β-Al₀.₅In₀.₂₅Ga₁.₂₅O₃/β-In₀.₂₅Al₀.₇₅GaO₃ heterostructure, pseudomorphic on β-Al₀.₇₅Ga₁.₂₅O₃(010)
functional: an ML model of a dielectric-dependent hybrid+SOC
remark: this method failed a lab check
CBM of β-Al₀.₇₅In₀.₂₅GaO₃ relative to β-Al₀.₅In₀.₂₅Ga₁.₂₅O₃: 0.3 eV